Estimated by a model fitted to DFT

formula	functional	remark	work of separation [J/m²]
hexagonal MoS2(0001) on top of orthorhombic AlInN2(100) [wurtzite (11-20)]	surrogate r2SCAN+rVV10	-	0.46
hexagonal C(0001) on top of tetragonal AgGaS2(110)	surrogate r2SCAN+rVV10	this method failed a lab check: work of separation	0.23
Pmmn Cu3Sn(021) on Fm-3m TaN(100)	surrogate r2SCAN+rVV10	-	1.72
cubic LaMg(100) on top of rhombohedral LaCuO3(10-14)	surrogate r2SCAN+rVV10	-	5.73
Ce(001)–orthorhombic perovskite-structured CaZrO3(001) interface	surrogate r2SCAN+rVV10	this method failed a lab check: a work of adhesion's change between two substrates	1.62
I4/mcm Ta5Ge3(110) on Pm-3m Ni3Ge(110)	surrogate r2SCAN+rVV10	-	5.4
CsCl-type NdCd(110) on top of cubic GeTe(100)	surrogate r2SCAN+rVV10	this method failed a lab check: work of separation	1.55
D022 NbGa3(101) on top of cubic KBr(110)	surrogate r2SCAN+rVV10	this method failed a lab check: work of separation	0.52
cubic PmPo(100) on top of cubic InSb(110)	surrogate r2SCAN+rVV10	this method failed a lab check: work of separation	0.91
orthorhombic YSi(010) on top of orthorhombic SnS(100)	surrogate r2SCAN+rVV10	this method failed a lab check: work of separation	1.31
orthorhombic PdSe2(001) on top of cubic NaBr(110)	surrogate r2SCAN+rVV10	-	0.24
Pd(001) on Ta-ended TaN(10−12) (tungsten carbide structure)	surrogate r2SCAN+rVV10	this method has passed no lab check, and failed one on pairs that react	4.96
I222 Ag2BaSnSe4(001) on Pca21 ZrO2(110)	surrogate r2SCAN+rVV10	-	0.75
monoclinic Y2Si2O7(110) on top of trigonal Pr2O2S(0001)	surrogate r2SCAN+rVV10	-	1.44
tetragonal Hf3Ge2(111) on top of cubic TiIr3(110)	surrogate r2SCAN+rVV10	-	5.21
cubic SrTl(110) on top of ferroelectric orthorhombic ZrO2(110)	surrogate r2SCAN+rVV10	this method failed a lab check: work of separation	1.35
orthorhombic SrHfO3(010) on top of tetragonal SrS2(112)	surrogate r2SCAN+rVV10	-	1.19
tetragonal TaMoN(001) on top of rock-salt KH(100)	surrogate r2SCAN+rVV10	this method failed a lab check: work of separation	0.79
Al3Sc(111)–rutile-structured RuO2(110) interface	surrogate r2SCAN+rVV10	this method has passed no lab check, and failed one on pairs that react	4.2
P-62m Pd2Si(0001) on P63/m Nb3S4(11-20)	surrogate r2SCAN+rVV10	-	1.31
rock-salt LiI(110) on top of rhombohedral ZnGeO3(0001)	surrogate r2SCAN+rVV10	-	0.69
Fm-3m Pd(110) on Pm-3m ScPt3(110)	surrogate r2SCAN+rVV10	-	4.7
α-Cr2O3(0001) on top of tetragonal InGaSb2(100) [zincblende (110)]	surrogate r2SCAN+rVV10	-	1.14
Au(111)–Al-terminated 211 MAX-structured Ti2AlN(0001) interface	surrogate r2SCAN+rVV10	this method has passed no lab check, and failed one on pairs that react	3.28
orthorhombic Sr2Si(001) on top of cubic ZnS(100)	surrogate r2SCAN+rVV10	-	1.56
P63/mcm Zr5Al3C(10-11) on Fm-3m CsF(110)	surrogate r2SCAN+rVV10	this method failed a lab check: work of separation	1
tetragonal HfSiS(001) on top of cubic TiN(100)	surrogate r2SCAN+rVV10	-	0.82
fcc Al(111) on top of tetragonal NbP(103)	surrogate r2SCAN+rVV10	-	2.1
cubic FeCo(110) on top of tetragonal Sn(100)	surrogate r2SCAN+rVV10	-	2.79
rhombohedral CuAlO2(01-12) on top of orthorhombic CsCuO(110)	surrogate r2SCAN+rVV10	-	0.46
tetragonal CoGa3(001) on top of cubic BaMoO3(100)	surrogate r2SCAN+rVV10	-	2.21
bcc Mo(110) on top of orthorhombic Nb3B4(001)	surrogate r2SCAN+rVV10	-	4.7